crystal & symmetry & theory & result \\
\hline
P5H5Cl5Zn2 & P-1 & ML-r²SCAN+rVV10 shifted to the HSE06 gap & refractive index extrapolated to infinite wavelength 1.89 \\
TiPd$_5$Zn$_4$ intermetallic & P4/mmm & ML-r²SCAN & electronic DOS at the Fermi energy 0.371 per eV per atom \\